Output of a DFT surrogate for known or invented materials (not first-principles results):

Task: estimate the ML-r²SCAN with HSE06's shift result for amorphous Hf55Ti25Zr20 oxide (remark: a learned potential made the glass; this method failed a lab check).
Answer: predicted E_g (Tauc) 4.34 eV

Q: What does ML-r²SCAN with HSE06's shift give for amorphous zirconium barium silicon lanthanum oxynitride (Zr0.54Ba0.23Si0.17La0.06O1.613N0.085) (remark: a learned potential made the glass; this method failed a lab check)?
A: The predicted E_g (Tauc) is 4.59 eV.

Task: estimate the ML-r²SCAN with HSE06's shift result for a-Hf0.5Al0.4Zn0.1O1.7 (remark: a learned potential made the glass; this method failed a lab check).
Answer: predicted E_g (Tauc) 5.53 eV

Task: estimate the ML-r²SCAN with HSE06's shift result for a-Ta0.52Ti0.44Ge0.04O2.26 (remark: a learned potential made the glass; this method failed a lab check).
Answer: predicted E_g (Tauc) 4.28 eV

Task: estimate the ML-r²SCAN with HSE06's shift result for a-Se0.54Ge0.28As0.18 (remark: a learned potential made the glass; this method failed a lab check).
Answer: predicted E_g (Tauc) 1.36 eV

Task: estimate the ML-r²SCAN with HSE06's shift result for a-Al0.78Y0.22Ox (remark: a learned potential made the glass; this method failed a lab check).
Answer: predicted E_g (Tauc) 5.80 eV

Q: What does ML-r²SCAN with HSE06's shift give for a-Hf0.47Zr0.43Sc0.1O1.95 (remark: a learned potential made the glass; this method failed a lab check)?
A: The predicted E_g (Tauc) is 5.22 eV.

Task: estimate the ML-r²SCAN with HSE06's shift result for amorphous Al61Y19Zr12Ba8 oxide (remark: a learned potential made the glass; this method failed a lab check).
Answer: predicted E_g (Tauc) 5.65 eV

Q: What does ML-r²SCAN with HSE06's shift give for amorphous W20In11Te57S12 (remark: a learned potential made the glass; this method failed a lab check)?
A: The predicted E_g (Tauc) is 1.03 eV.

Task: estimate the ML-r²SCAN with HSE06's shift result for a-Si0.79Y0.13Bi0.08O1.9 (remark: a learned potential made the glass; this method failed a lab check).
Answer: predicted E_g (Tauc) 5.47 eV

Task: estimate the ML-r²SCAN with HSE06's shift result for amorphous aluminum phosphorus oxynitride (Al0.66P0.34O1.455N0.257) (remark: a learned potential made the glass; this method failed a lab check).
Answer: predicted E_g (Tauc) 5.87 eV

Q: What does ML-r²SCAN with HSE06's shift give for a-S0.48Mg0.44Sn0.08 (remark: a learned potential made the glass; this method failed a lab check)?
A: The predicted E_g (Tauc) is 2.50 eV.